Rough figures, taken from calculations and perturbed at random

Q: What does approximate HSE06 hybrid DFT give for the Be-Ca pair (Be_Al–Ca_Al) in AlN?
A: The binding energy (positive if they attract) (Fermi level at mid-gap) is -0.17 eV.

Task: estimate the approximate HSE06 hybrid DFT result for the Mg-vacancy pair (Mg_Sc–V_Sc) in cubic Sc2O3 (Ia-3) (remark: Mg_Sc–v_Sc(-4) may not be converged).
Answer: transition level above valence band (-1/-4) 2.06 eV

Task: estimate the approximate HSE06 hybrid DFT result for Se on P's site next to a vacancy of In in zinc-blende InP (F-43m) (remark: Se_P–v_In can rearrange into a lower defect).
Answer: transition level above valence band (0/-1) 0.07 eV

Task: estimate the approximate HSE06 hybrid DFT result for the C-F pair (C_i–F_i) in Si (remark: at or just beyond a band edge in HSE06).
Answer: transition level above valence band (+2/0) 0.04 eV

Q: What does approximate r2SCAN meta-GGA give for Ni_i diffusion in θ-Al2O3 (2+ charge state, unpaired electrons: 2)?
A: The migration barrier (along [0 1 0]) is 0.52 eV.

Task: estimate the approximate HSE06 hybrid DFT result for the Si-Si pair (Si_Ge–Si_Ge) in rutile GeO2.
Answer: binding energy (positive if they attract) (Si_Ge(0) + Si_Ge(0) → Si_Ge–Si_Ge(0)) 0.21 eV

Q: What does approximate HSE06 hybrid DFT give for the Al-vacancy pair (Al_Si–V_C) in 4H-SiC?
A: The transition level above valence band (-1/-2) is 2.94 eV.

Q: What does approximate HSE06 hybrid DFT give for the La-Mg pair (La_Zr–Mg_Hf) in monoclinic HfZrO4 (Pc) (ordered mixed crystal) (remark: the host may rearrange around La_Zr–Mg_Hf(+1); the host may rearrange around Mg_Hf(+1); a lower state of Mg_Hf(+1) may be missing)?
A: The binding energy (positive if they attract) (La_Zr(0) + Mg_Hf(+1) → La_Zr–Mg_Hf(+1)) is 1.15 eV.

Task: estimate the approximate HSE06 hybrid DFT result for the S-vacancy pair (S_N–V_Ga) in GaN (remark: S_N–v_Ga can rearrange into a lower defect).
Answer: binding energy (positive if they attract) (Fermi level at mid-gap) 2.62 eV

Q: What does approximate HSE06 hybrid DFT give for the Mg-Sr pair (Mg_Hf–Sr_Hf) in monoclinic HfO2 (P21/c) (remark: the host may rearrange around Mg_Hf–Sr_Hf(+1); a lower state of Mg_Hf–Sr_Hf(+1) may be missing; the host may rearrange around Mg_Hf–Sr_Hf(0))?
A: The transition level above valence band (+1/0) is 0.51 eV.

Q: What does approximate HSE06 hybrid DFT give for Cl on Se's site next to Ta on W's site in 2H-WSe2 (P63/mmc)?
A: The binding energy (positive if they attract) (Fermi level at the conduction band's bottom) is 0.7 eV.

Task: estimate the approximate r2SCAN meta-GGA result for He_i diffusion in Al.
Answer: migration barrier (in all three dimensions) 0.07 eV